Machine-learning estimates, not calculations

Formula, Symmetry, Case, Functional, Remark, Result
diamond cubic Si, -, O_i-O_i pair, ML-HSE06, -, binding energy when E_F lies at the valence band's top 0.64 eV
hexagonal La2O3, P-3m1, "gallium at an oxygen site next to an extra, interstitial fluorine atom", surrogate HSE06, shallow levels aren't counted, (+4/+2) level measured from the valence band maximum 2.2 eV
wurtzite AlN, -, empty N lattice site as a nearest neighbour of one Re atom in place of a host Al atom, ML-estimated HSE06, -, binding energy associated with Re_Al(-1) + v_N(-1) → Re_Al–v_N(-2) 2.65 eV
monoclinic HfO2, P21/c, Be atom occupying a Hf site paired with an Y_Hf substitution, ML-HSE06, -, binding energy (positive if they attract) (between neutral defects) 1.48 eV
germanium, -, nitrogen atom at an interstitial site beside boron replacing a germanium atom, ML-HSE06, -, binding energy of the complex formed via B_Ge(-1) + N_i(+1) → B_Ge–N_i(0) 1.07 eV
4H-SiC, P63mc, O_i interstitial beside Te in place of one C atom, ML-estimated HSE06, -, charge-conserving binding energy for Te_C(0) + O_i(0) → Te_C–O_i(0) 2.1 eV
"SiGe, ordered as zinc blende (the real alloy is random)", -, As_Ge-Cd_Ge complex, ML-predicted HSE06, shallow levels aren't counted, ε(0/-1) − E_V 0.24 eV
GaN, P63mc, "Mn_Ga bound to a nearest-neighbour Ga vacancy with charge -4, wurtzite", estimated r2SCAN, -, migration barrier 2.1 eV
Al2O3, R-3c, "interstitial Sb atom carrying total charge +1, corundum", estimated HSE06, -, hopping barrier for long-range diffusion 2.07 eV
α-quartz SiO2, P3221, extra Li atom between lattice sites in the first coordination shell of one Li atom in an interstitial position, estimated HSE06, -, association energy for Li_i(-1) + Li_i(+1) → Li_i–Li_i(0) 2.42 eV
rutile GeO2, P42/mnm, Cl_O-Ga_Ge pair, ML-estimated HSE06, -, binding energy evaluated at the valence band's top 0.47 eV
"crystalline InGaZnO4, with Ga and Zn ordered in rows", -, Li substituting for Zn next to substitutional Ca on the In site, ML-HSE06, shallow levels aren't counted, location of ε(+1/0) above the valence band edge 0.33 eV
cubic ZnS, -, single Cl interstitial next to Cu at a site normally held by Zn, ML-estimated HSE06, -, binding energy associated with Cu_Zn(-1) + Cl_i(+1) → Cu_Zn–Cl_i(0) 0.92 eV
HfZrO4, Pc, "Na_Zr-Co_i pair, an ordered alloy", estimated HSE06, -, stabilization energy of the pair in Na_Zr(-1) + Co_i(+3) → Na_Zr–Co_i(+2) 1.79 eV
β-Ga2O3, -, In on Ga's site next to Te on O's site, ML-predicted HSE06, shallow levels aren't counted, ε(+2/0) − E_V 1.62 eV
monoclinic ZrO2, -, nearest-neighbor pair of yttrium at a zirconium site and beryllium replacing a zirconium atom, ML-predicted HSE06, -, binding energy (attraction positive) for Be_Zr(0) + Y_Zr(-1) → Be_Zr–Y_Zr(-1) 0.93 eV